These calculated values have been blurred a little, so none is exact

crystal	space group	system	method	remark	result
wurtzite ZnO	P63mc	Li on Zn's site next to Si on Zn's site	approximate hybrid DFT (HSE06)	a level of Li_Zn(0) may be missing; Li_Zn probably holds its hole too weakly here	pair binding energy (positive if bound) for neutral defects 3.66 eV
h-BN	-	Si_B–Si_B pair	approximate hybrid DFT (HSE06)	-	pair binding energy (positive if bound) for EF at midgap 0.1 eV
o-HfO2	Pca21	V_O–V_O pair	approximate hybrid DFT (HSE06)	-	Ec − ε(+/0) 2.65 eV
alpha-Al2O3	R-3c	C on O's site next to Cl on O's site	approximate hybrid DFT (HSE06)	C_O–Cl_O(+7) has rearranged away from the named sites; C_O–Cl_O(+7) may not be converged; the host may rearrange around C_O–Cl_O(+7); C_O(+6) may not be converged	pair binding energy (positive if bound) for (C_O-Cl_O)^7+ from C_O^6+ + Cl_O^+ -2.2 eV